Surrogate-model predictions

Within ML-HSE06, a complex of Mg substituting for Be and a Cl interstitial in wurtzite BeO is found to have a binding energy (positive if they attract) (Fermi level at the valence band's top) of 0.17 eV. The Ge_Mg substitutional defect and an interstitial Be atom on neighbouring sites in rock-salt MgO was studied in ML-predicted HSE06, where its charge-conserving binding energy for Ge_Mg(-2) + Be_i(0) → Ge_Mg–Be_i(-2) equals 2 eV. The nearest-neighbour configuration of Mg at a site normally held by Zr and one Si atom in place of a host Zr atom in Hf0.5Zr0.5O2 in hafnia's polar orthorhombic form, with Hf and Zr in alternate (001) planes was studied in ML-estimated HSE06, where its fixed-charge binding energy for Mg_Zr(-2) + Si_Zr(0) → Mg_Zr–Si_Zr(-2) equals 0.48 eV. Within ML-predicted HSE06, substitutional Mo on the Ga sublattice next to a Ga vacancy in β-Ga2O3 is found to have a pair binding energy at total charge +2 of 1.69 eV.